# Neural-network predictions for materials that may not exist

Formula & Space group & Functional & Estimated bandgap [eV] \\
\hline
monoclinic Ba$_{3}$HfV$_{2}$O$_{9}$ & C2 & ML-r2SCAN+U & 0.92 \\